C4H9B5La2O15 [Cc] / ML-r2SCAN+rVV10 shifted to the HSE06 gap / linear absorption coefficient (direct transitions, 589 nm): 0 per μm
monoclinic HfMg3TiSiN6 [C2/m] / ML-r2SCAN shifted to the HSE06 gap / linear absorption coefficient (direct transitions, 589 nm): 0 per μm
monoclinic C2H6IN3OS [P2_1] / ML-r2SCAN+rVV10 shifted to the HSE06 gap / linear absorption coefficient (direct transitions, 589 nm): 0 per μm
triclinic C24H34N4NiS4 [P-1] / ML-r2SCAN+rVV10 shifted to the HSE06 gap / linear absorption coefficient (direct transitions, 589 nm): 0 per μm
orthorhombic LiHCO3 [P2_12_12_1] / ML-r2SCAN shifted to the HSE06 gap / linear absorption coefficient (direct transitions, 589 nm): 0 per μm
orthorhombic Rb2Ag2ZrS4 [C222] / ML-r2SCAN+rVV10 shifted to the HSE06 gap / linear absorption coefficient (direct transitions, 589 nm): 0 per μm
monoclinic K10Sm2Si15C5O18 [P2_1/c] / ML-r2SCAN+rVV10 shifted to the HSE06 gap / linear absorption coefficient (direct transitions, 589 nm): 0 per μm
monoclinic C5H6Cl2O4 [C2/c] / ML-r2SCAN+rVV10 shifted to the HSE06 gap / linear absorption coefficient (direct transitions, 589 nm): 0 per μm
NaGaC2 [Pnma] / ML-r2SCAN shifted to the HSE06 gap / linear absorption coefficient (direct transitions, 589 nm): 1 per μm
rhombohedral Na4Ta3UN8 [R-3m] / ML-r2SCAN shifted to the HSE06 gap / linear absorption coefficient (direct transitions, 589 nm): 0 per μm
rhombohedral TaNbO5 [R3] / ML-r2SCAN shifted to the HSE06 gap / linear absorption coefficient (direct transitions, 589 nm): 0 per μm
orthorhombic PbCuKSb2S [Cmcm] / ML-r2SCAN shifted to the HSE06 gap+SOC / linear absorption coefficient (direct transitions, 589 nm): 44 per μm